Mg2Ge7Te9Pb3Se3 (R3m)
functional: ML-r2SCAN
electronic dielectric permittivity ε_el (r2SCAN meta-GGA): 22.1

PtSnGa3Mg6Fr3Se16 (P1), temperature: 300
functional: ML-r²SCAN+rVV10
κ_L (avg., isotopically pure, 300 K, r2SCAN-BTE): 0.55 W m-1 K-1

a-Ag-Sn-Ge-Se (24 at.% Sn, 19 at.% Ge and 19 at.% Se, balance Ag)
functional: ML-r2SCAN
remark: a learned potential made the glass
static dielectric constant ε_0: 28.4

Rh(001) deposited on BiOCl(001) (matlockite structure)
functional: ML-r²SCAN+rVV10 with HSE06 band edges
φ_Bn: 0.06 eV

CuAu(101) on GaN(10−10) (wurtzite structure)
functional: ML-r²SCAN+rVV10 with HSE06 band edges
φ_Bn: 1.58 eV

a-Te-Mo-Se (26 at.% Mo and 15 at.% Se, balance Te)
functional: ML-r²SCAN+rVV10
remark: a learned potential made the glass
volumetric mass density: 5.66 g/cm3

Mn2AlB2 (C2)
functional: ML-r2SCAN
electrical resistivity at 300 K: 53 micro-ohm cm

TaSi2(10-10) contact on hexagonal GaN(0001)A, coincidence cell 2
functional: ML-r²SCAN+rVV10 with HSE06 band edges
remark: this method failed a lab check
φ_Bn: 0.94 eV

AgBr(110)/SrTiN2(001) interface
functional: ML-r²SCAN+rVV10 with HSE06 band edges
ΔE_v (film relative to the substrate): -0.67 eV

SnNSb3 (R3m)
functional: ML-r2SCAN
bulk modulus B_0: 31.3 GPa

VCaF5 (C2/c)
functional: ML-r²SCAN+U
m_e*: 21.7 m₀

Ga2AsSb(001)–Sc5Si3 interface
functional: ML-r2SCAN
interface energy per unit area: -0.31 J/m²

CuPu2Ca2O9 (R-3m)
functional: ML-r²SCAN+U
shear elastic modulus: 45.0 GPa

V3P2O8 (P4332), (221) face
functional: ML-r²SCAN+U+rVV10
ionization potential (IP): 4.37 eV

ZnSe(001)–Mg2Er interface
functional: ML-r²SCAN with HSE06 band edges
remark: this method failed a lab check; 4f levels left out
φ_Bn: 0.47 eV

Cd2Hg2TeS3 (C2)
functional: ML-HSE06
estimated E_gap: 0.96 eV